Q: What does ML-DFT-r2SCAN give for a (210) slab of AlO9Sc2Sr5 in Pm-3m?
A: The electron work function is 2.5 eV.

Task: estimate the ML-DFT-r2SCAN result for Mg4Ni3Pd in R-3m.
Answer: modulus of elasticity in shear 45 GPa

Task: estimate the ML-HSE06+D3 result for AcGa7Hg3Te14 in P21.
Answer: predicted E_gap 1.4 eV

Task: estimate the ML-DFT-r2SCAN result for the (0001) surface of ZrCo3Si2 in P6/mmm.
Answer: surface formation energy 2.6 J m⁻²

Task: estimate the ML-r2SCAN+rVV10 result for the ZrO2-ended cubic perovskite-structured BaZrO3(001)–CuPd(110) interface (remark: this method failed a lab check).
Answer: ideal work of separation 1.3 J m⁻²

Task: estimate the ML-DFT-r2SCAN result for the (110) surface of BeGeP2 in I-42d.
Answer: *NH3 adsorption energy ΔE from r2SCAN -1.4 eV

Task: estimate the ML-DFT-r2SCAN result for FLaS in P-6m2 (at 300 K).
Answer: isotope-pure lattice thermal conductivity (LTC) 7 W/m-K

Task: estimate the ML-r2SCAN+rVV10 with HSE06 band edges result for cubic K2Se(110) on top of cubic CdTe(110).
Answer: VBO (K2Se − CdTe) -0.9 eV

Task: estimate the ML-DFT-r2SCAN result for As2Li6Pt10Sb2Sr5 in R-3m.
Answer: resistivity ρ at 300 K 41 μΩ-cm

Task: estimate the ML-DFT-HSE06 result for C5H5AgN2O2 in P21/c.
Answer: predicted E_gap 3.9 eV

Task: estimate the ML-DFT-r2SCAN result for CMo3Os2 in P4132.
Answer: predicted E_gap 0.0 eV

Q: What does ML-r2SCAN with HSE06 band edges give for a La-on-Ca antisite defect in CaInLaO4 in Pca21 (in the growth that favours it most) (remark: further charges may be stable)?
A: The defect formation energy with EF halfway between the VBM and CBM is -0.4 eV.

Task: estimate the ML model of a learned potential result for amorphous Si0.56Ti0.44O1.17N0.55.
Answer: density ρ 3.3 g/cm3

Task: estimate the ML-r2SCAN+U result for a neutral O vacancy in BaMnNa2O8Si2 in P-3 (O-rich).
Answer: formation energy 3.0 eV

Q: What does ML-DFT-r2SCAN give for a (102) slab of ordered Mg0.5Cd0.5Se in Pnma?
A: The surface formation energy is 0.4 J m⁻².

Q: What does ML-DFT-r2SCAN give for Nb in dilute solid solution in Rh?
A: The enthalpy of solution from the pure element is -2.0 eV.

Q: What does ML-r2SCAN with HSE06 band edges give for Zr on Dy's site in DySiO in Imma (remark: further charges may be stable; 4f levels left out)?
A: The (+/0) defect level above the top of the valence band is 1.0 eV.

Q: What does ML-DFT-HSE06 give for an Ag vacancy in Ag2BeS4Sn in I-4 (remark: further charges may be stable)?
A: The (0/-) defect level above the top of the valence band is 0.1 eV.

Q: What does ML-DFT-r2SCAN give for Al4Mg5Pd in P4/mmm?
A: The predicted E_gap is 0.0 eV.

Q: What does ML-DFT-r2SCAN give for Y9Mg24V15Mo8 in Immm?
A: The predicted E_gap is 0.0 eV.

Task: estimate the ML-DFT-HSE06 result for Mg on the In site in ordered In0.75Al0.25As in P-43m (remark: further charges may be stable).
Answer: (+/0) defect level above the top of the valence band 0.0 eV

Task: estimate the ML-DFT-r2SCAN result for Au2Co17Ni2Si in R32.
Answer: modulus of elasticity in shear 72 GPa

Task: estimate the ML-HSE06 + spin-orbit coupling result for the In0.5Ga0.5Sb–In0.375Al0.625As0.375Sb0.625 heterointerface, strained to InAs (001) (remark: this method failed a lab check).
Answer: CBO (In0.375Al0.625As0.375Sb0.625 − In0.5Ga0.5Sb) 0.3 eV

Q: What does ML-r2SCAN+rVV10 give for amorphous SiO2-BaO-ZrO2 (40 mol% BaO and 5 mol% ZrO2, balance SiO2) (remark: a learned potential made the glass)?
A: The density ρ is 4.0 g/cm3.

Q: What does ML-r2SCAN+rVV10 with HSE06 band edges give for the monoclinic tungsten trioxide-structured WO3(010)–Sn(100) interface?
A: The φBn is 0.0 eV.

Q: What does ML-DFT-r2SCAN give for ScWIr6 in P-6m2?
A: The predicted E_gap is 0.0 eV.

Q: What does ML-DFT-r2SCAN give for a neutral vanadium vacancy in Pt2SiV in Cmcm (V-rich)?
A: The formation energy is 2.0 eV.

Q: What does ML-r2SCAN+rVV10 with HSE06 band edges give for Be on the B site in B2S4Sn in P21/c (remark: further charges may be stable)?
A: The (0/-) defect level above the top of the valence band is 0.2 eV.

Q: What does ML-DFT-HSE06 give for amorphous Sc2O3/Y2O3-doped SiO2 (3.7 mol% Sc2O3 and 2.1 mol% Y2O3) (remark: a learned potential made the glass)?
A: The predicted gap with tail states is 6.1 eV.

Q: What does ML-DFT-r2SCAN give for a PdGa electrode on HfO2 (remark: a learned potential made the glass; this method failed a lab check)?
A: The Φm,eff is 4.1 eV.

Task: estimate the ML-r2SCAN+rVV10 result for O in dilute solid solution in P in R-3m.
Answer: enthalpy of solution from the pure element -0.6 eV

Task: estimate the ML-DFT-r2SCAN result for Cr5Mn2O12Sb in P-3m1 (remark: without LO-TO splitting).
Answer: ω_max(Γ) 709 cm-1